Surrogate-model predictions

{"formula": "R-3m Bi4Se3(0001)/Fd-3m ZrMo2(110) stack", "xc": "ML-estimated r²SCAN+rVV10", "work of separation [J m-2]": 2.9}
{"formula": "P-6m2 NbN(10-10)/Pm-3m TbHg(100) stack", "xc": "ML-estimated r²SCAN+rVV10", "work of separation [J m-2]": 3.1}
{"formula": "P-43m Cu3NbSe4(110)/Pm-3m PbTiO3(110) stack", "xc": "ML-estimated r²SCAN+rVV10", "work of separation [J m-2]": 0.9}
{"formula": "Zr-terminated ZrB2(0001)–CuZn(110) interface", "xc": "ML-estimated r²SCAN+rVV10", "remark": "this method has passed no lab check, and failed one on pairs that react", "work of separation [J m-2]": 3.7}
{"formula": "Pnma PdGe(101)/Cmcm TaB(111) stack", "xc": "ML-estimated r²SCAN+rVV10", "work of separation [J m-2]": 3.2}
{"formula": "Im-3m Na(110)/Cmcm YSi(010) stack", "xc": "ML-estimated r²SCAN+rVV10", "work of separation [J m-2]": 0.7}
{"formula": "Fd-3m LaRu2(100)/Immm Nb3B4(101) stack", "xc": "ML-estimated r²SCAN+rVV10", "work of separation [J m-2]": 4.3}
{"formula": "Fd-3m LaPt2(111)/Cmc21 Zn2PN3(100) stack", "xc": "ML-estimated r²SCAN+rVV10", "remark": "this method failed a lab check: work of separation", "work of separation [J m-2]": 1.8}
{"formula": "P63/m Nb3Te4(10-10)/P63/mmc Os(0001) stack", "xc": "ML-estimated r²SCAN+rVV10", "work of separation [J m-2]": 2.2}
{"formula": "P41212 Ti5Si4(101)/Im-3m V(100) stack", "xc": "ML-estimated r²SCAN+rVV10", "work of separation [J m-2]": 4.7}
{"formula": "I4/mcm Ta2B(001)/I-4 InPS4(100) stack", "xc": "ML-estimated r²SCAN+rVV10", "remark": "this method failed a lab check: work of separation", "work of separation [J m-2]": 2.6}
{"formula": "I4/mmm Mn2Au(001)/P42/mnm GeO2(100) stack", "xc": "ML-estimated r²SCAN+rVV10", "remark": "this method failed a lab check: work of separation", "work of separation [J m-2]": 2.1}
{"formula": "Fm-3m Th(100)/Pa-3 MgTe2(100) stack", "xc": "ML-estimated r²SCAN+rVV10", "remark": "this method failed a lab check: work of separation", "work of separation [J m-2]": 2.2}
{"formula": "Fm-3m ScB12(111)/Pnma YAlO3(110) stack", "xc": "ML-estimated r²SCAN+rVV10", "remark": "this method failed a lab check: work of separation", "work of separation [J m-2]": 2}
{"formula": "P6/mmm LaCu2(0001)/Pnma HfSi(210) stack", "xc": "ML-estimated r²SCAN+rVV10", "work of separation [J m-2]": 2.6}
{"formula": "Fd-3m Ti2C(110)/P4/mbm Mo3B2(201) stack", "xc": "ML-estimated r²SCAN+rVV10", "work of separation [J m-2]": 4.3}
{"formula": "I41/amd BaCu2O2(100)/Fm-3m BaF2(111) stack", "xc": "ML-estimated r²SCAN+rVV10", "work of separation [J m-2]": 0.6}
{"formula": "P4/mmm FePt(100) on P63/mmc CuS(0001)", "xc": "ML-estimated r²SCAN+rVV10", "work of separation [J m-2]": 3.2}
{"formula": "Fm-3m ScB12(111)/P63mc CdSe(0001)A stack", "xc": "ML-estimated r²SCAN+rVV10", "remark": "this method failed a lab check: work of separation", "work of separation [J m-2]": 1.2}
{"formula": "Fm-3m Ac(110)/F-43m GaP(110) stack", "xc": "ML-estimated r²SCAN+rVV10", "remark": "this method failed a lab check: work of separation", "work of separation [J m-2]": 2}
{"formula": "W(110) on YVO4(100) (zircon structure)", "xc": "ML-estimated r²SCAN+rVV10", "remark": "this method failed a lab check: a work of adhesion's change between two substrates", "work of separation [J m-2]": 1.4}
{"formula": "Pnnm FeP2(010)/Pnma LaLuO3(100) stack", "xc": "ML-estimated r²SCAN+rVV10", "work of separation [J m-2]": 1.1}
{"formula": "P-3m1 Ag2F(01-11)/Cm B4C(010) stack", "xc": "ML-estimated r²SCAN+rVV10", "remark": "this method failed a lab check: work of separation", "work of separation [J m-2]": 3.2}
{"formula": "Fd-3m LaRu2(110)/Pm-3m TbMg(110) stack", "xc": "ML-estimated r²SCAN+rVV10", "work of separation [J m-2]": 3.1}